ZnO-La2O3-SiO2 glass (molar ratio 76.9:18.3:4.7) / ML-r2SCAN+rVV10 (remark: a learned potential made the glass) / density 5.8 g/cm³
glassy Co56B22Y14Si8 / ML-r²SCAN (remark: a learned potential made the glass) / density 6.8 g/cm³
Al0.4Si0.33Hf0.27O1.67N0.09 glass / ML-r2SCAN+rVV10 (remark: a learned potential made the glass) / density 4.8 g/cm³
amorphous Al43Sr32Si25 oxide / ML-r2SCAN+rVV10 (remark: a learned potential made the glass) / density 3.3 g/cm³
Zr0.65La0.35O1.28N0.36 glass / ML-r2SCAN+rVV10 (remark: a learned potential made the glass) / density 5.8 g/cm³
amorphous Ge28Se40S17Te15 / ML-r2SCAN+rVV10 (remark: a learned potential made the glass) / density 4.1 g/cm³
Si0.71Zr0.21B0.08O0.4N1.04 glass / ML-r2SCAN+rVV10 (remark: a learned potential made the glass) / density 3.5 g/cm³
SiO2-In2O3-Al2O3-La2O3 glass (molar ratio 76.5:13.6:7.4:2.5) / ML-r2SCAN+rVV10 (remark: a learned potential made the glass) / density 3.5 g/cm³
B2O3-Al2O3 glass (32 mol% Al2O3, balance B2O3) / ML-r2SCAN+rVV10 (remark: a learned potential made the glass) / density 2.2 g/cm³
Te57Ge37Sb6 glass / ML-r2SCAN+rVV10 (remark: a learned potential made the glass) / density 5.6 g/cm³
TeO2-P2O5-GeO2-Al2O3 glass (molar ratio 70.2:10.5:12.9:6.4) / ML-r2SCAN+rVV10 (remark: a learned potential made the glass) / density 4.7 g/cm³
B2O3-Sc2O3 glass (33 mol% Sc2O3, balance B2O3) / ML-r2SCAN+rVV10 (remark: a learned potential made the glass) / density 2.7 g/cm³
TiO2/HfO2-doped ZrO2 glass (18 mol% TiO2 and 5 mol% HfO2) / ML-r2SCAN+rVV10 (remark: a learned potential made the glass) / density 5.5 g/cm³
Al2O3-La2O3-Ta2O5 glass (molar ratio 53:38:9) / ML-r2SCAN+rVV10 (remark: a learned potential made the glass) / density 5.1 g/cm³
Ta2O5-MgO glass (molar ratio 69.5:30.5) / ML-r2SCAN+rVV10 (remark: a learned potential made the glass) / density 7.2 g/cm³
PbO-Y2O3 glass (molar ratio 80.2:19.8) / ML-r2SCAN+rVV10 (remark: a learned potential made the glass) / density 7.3 g/cm³
amorphous In33Ga59S8 / ML-r2SCAN+rVV10 (remark: a learned potential made the glass) / density 5.9 g/cm³
SiO2-Na2O-Al2O3 glass (molar ratio 89.5:6.6:3.9) / ML-r2SCAN+rVV10 (remark: a learned potential made the glass) / density 2.3 g/cm³
ZrO2-La2O3-SiO2 glass (molar ratio 81.3:9.9:8.8) / ML-r2SCAN+rVV10 (remark: a learned potential made the glass) / density 5.4 g/cm³
glassy Nb69Sb25Ge6 / ML-r2SCAN+rVV10 (remark: a learned potential made the glass) / density 8.0 g/cm³
Te38S32Ge30 glass / ML-r2SCAN+rVV10 (remark: a learned potential made the glass) / density 4.3 g/cm³
La2O3-TiO2-Y2O3 glass (molar ratio 37.3:50.7:11.9) / ML-r2SCAN+rVV10 (remark: a learned potential made the glass) / density 5.4 g/cm³
Sn40Te28S22Se10 glass / ML-r2SCAN+rVV10 (remark: a learned potential made the glass) / density 5.3 g/cm³
Ge44Ag30Te26 glass / ML-r2SCAN+rVV10 (remark: a learned potential made the glass) / density 6.6 g/cm³